{"formula": "MgAuScO3", "sg": "R-3m", "case": "Au migration by the vacancy mechanism, charge: 2, path: the easiest", "xc": "ML-HSE06 on a learned potential's paths", "diffusion energy barrier [eV]": 1.0}
{"formula": "Zn7CaTe8", "sg": "No. 216", "case": "migration of the tellurium interstitial, path: the easiest", "xc": "ML-r²SCAN on a learned potential's paths", "diffusion energy barrier [eV]": 0.2}
{"formula": "NbPSe", "sg": "Immm", "case": "Se migration by the vacancy mechanism, path: the easiest", "xc": "ML-r²SCAN on a learned potential's paths", "diffusion energy barrier [eV]": 1.4}
{"formula": "V4Bi6SrO20", "sg": "No. 2", "case": "oxygen vacancy migration, ion charge: -2, path: the easiest", "xc": "ML-HSE06 on a learned potential's paths", "diffusion energy barrier [eV]": 0.6}
{"formula": "ordered AlAs0.875P0.125", "sg": "No. 216", "case": "migration of the aluminum interstitial, ion charge: 3, path: the easiest", "xc": "ML-HSE06 on a learned potential's paths", "diffusion energy barrier [eV]": 1.3}
{"formula": "NbCrSr2S6", "sg": "No. 12", "case": "migration of the strontium interstitial, ion charge: 2, path: the easiest", "xc": "ML-r²SCAN on a learned potential's paths", "diffusion energy barrier [eV]": 1.0}
{"formula": "PbAgCsF5", "sg": "No. 30", "case": "migration of the fluorine interstitial, ion charge: -1, path: the easiest", "xc": "ML-r²SCAN+rVV10 on a learned potential's paths", "diffusion energy barrier [eV]": 0.4}
{"formula": "KMoO11N3", "sg": "No. 15", "case": "potassium vacancy migration, ion charge: 1, path: the easiest", "xc": "ML-r²SCAN on a learned potential's paths", "diffusion energy barrier [eV]": 1.0}
{"formula": "GaGdO3", "sg": "No. 167", "case": "migration of the gadolinium interstitial, ion charge: 3, path: the easiest", "xc": "ML-r²SCAN on a learned potential's paths", "diffusion energy barrier [eV]": 1.1}
{"formula": "Y16MnGa15O48", "sg": "P1", "case": "Y migration by the interstitial mechanism, charge: 1, path: the easiest", "xc": "ML-r²SCAN on a learned potential's paths", "diffusion energy barrier [eV]": 1.9}
{"formula": "TlBiS2", "sg": "P63/mmc", "case": "Tl migration by the vacancy mechanism, charge: 1, path: the easiest", "xc": "ML-r²SCAN on a learned potential's paths", "diffusion energy barrier [eV]": 0.9}
{"formula": "CdTe", "sg": "No. 216", "case": "migration of the cadmium interstitial, ion charge: 2, path: the easiest", "xc": "ML-r²SCAN+rVV10 on a learned potential's paths", "diffusion energy barrier [eV]": 0.4}
{"formula": "Ga3Y5", "sg": "No. 12", "case": "yttrium vacancy migration, path: the easiest", "xc": "ML-r²SCAN on a learned potential's paths", "diffusion energy barrier [eV]": 0.7}
{"formula": "Ta2Te3", "sg": "No. 12", "case": "migration of the tellurium interstitial, path: the easiest", "xc": "ML-r²SCAN+rVV10 on a learned potential's paths", "diffusion energy barrier [eV]": 0.3}
{"formula": "In4SrLi", "sg": "No. 71", "case": "indium vacancy migration, path: the easiest", "xc": "ML-r²SCAN on a learned potential's paths", "diffusion energy barrier [eV]": 0.4}
{"formula": "Cu2Cs2Si8O19", "sg": "No. 12", "case": "migration of the silicon interstitial, ion charge: 2, path: the easiest", "xc": "ML-r²SCAN on a learned potential's paths", "diffusion energy barrier [eV]": 1.8}
{"formula": "Mg2In3VS8", "sg": "R-3m", "case": "V migration by the vacancy mechanism, charge: 2, path: the easiest", "xc": "ML-r²SCAN+rVV10 on a learned potential's paths", "diffusion energy barrier [eV]": 1.3}
{"formula": "SrCu2SiS4", "sg": "No. 31", "case": "copper vacancy migration, ion charge: 1, path: the easiest", "xc": "ML-HSE06 on a learned potential's paths", "diffusion energy barrier [eV]": 0.7}
{"formula": "KNaSe", "sg": "P4/nmm", "case": "Na migration by the interstitial mechanism, charge: 1, path: the easiest", "xc": "ML-HSE06 on a learned potential's paths", "diffusion energy barrier [eV]": 0.3}
{"formula": "Cd3BeTe4", "sg": "No. 215", "case": "cadmium vacancy migration, ion charge: 2, path: the easiest", "xc": "ML-r²SCAN+rVV10 on a learned potential's paths", "diffusion energy barrier [eV]": 0.9}
{"formula": "CdS", "sg": "No. 216", "case": "sulfur vacancy migration, ion charge: -2, path: the easiest", "xc": "ML-HSE06 on a learned potential's paths", "diffusion energy barrier [eV]": 1.3}
{"formula": "LiClO4·H2O", "sg": "No. 15", "case": "chlorine vacancy migration, ion charge: 1, path: the easiest", "xc": "ML-HSE06 on a learned potential's paths", "diffusion energy barrier [eV]": 1.4}
{"formula": "AuFeSb6", "sg": "No. 12", "case": "antimony vacancy migration, path: the easiest", "xc": "ML-r²SCAN+rVV10 on a learned potential's paths", "diffusion energy barrier [eV]": 0.8}
{"formula": "In2PtZr6", "sg": "No. 157", "case": "indium vacancy migration, path: the easiest", "xc": "ML-r²SCAN on a learned potential's paths", "diffusion energy barrier [eV]": 1.5}